Formula, Symmetry, System, Method, Remark, Result
CrZrNbO6, P42nm, -, ML-r2SCAN+U, -, electron effective mass m* 1.67 m0
non-crystalline Al0.43B0.4Y0.17O1.5, -, -, ML-r2SCAN+rVV10, a learned potential made the glass, formation energy per atom -3.09 eV per atom
As in Ta at 500 K, -, -, ML-r²SCAN, -, grain-boundary segregation free energy ΔG_seg -1.44 eV
crystalline lanthanum nitride gate electrode on zirconia, -, -, ML-r²SCAN, a learned potential made the glass; this method failed a lab check, EWF 3.67 eV
MgZrCrReAg12, Cmm2, -, ML-r²SCAN, -, shear modulus G 36.2 GPa
Er3Ge3O10F, P21/c, -, ML-HSE06, 4f levels left out, predicted band gap 5.81 eV
Mg4SrO5, C2/m, (10-1) facet, ML-r2SCAN+U, -, specific surface energy 0.73 J/m2
MgCa2V2O8, R-3, -, ML-r²SCAN, without LO-TO splitting, top zone-centre optical mode 926 cm-1